1. β-AlIn0.25Ga0.75O3/β-Al1.5In0.5O3 on β-AlIn0.5Ga0.5O3(010): an ML model of a dielectric-dependent hybrid+SOC (remark: this method failed a lab check) VBM of the first layer relative to the second layer 0.18 eV
2. interface of β-(Al₀.₃₇₅Ga₀.₆₂₅)₂O₃ with β-(Al₀.₇₅In₀.₂₅)₂O₃ grown on β-Ga₂O₃(001): an ML model of a dielectric-dependent hybrid+SOC (remark: this method failed a lab check) VBM of the first layer relative to the second layer 0.21 eV
3. interface of PbTiO₃ with BiGaO₃ grown on SrTiO₃(001): an ML model of a dielectric-dependent hybrid+SOC (remark: this method failed a lab check) VBM of the first layer relative to the second layer 0.21 eV
4. SrSnO3/Ba0.5Pb0.5TiO3 on SrTiO3(001): an ML model of a dielectric-dependent hybrid+SOC (remark: this method failed a lab check) VBM of the first layer relative to the second layer -1.76 eV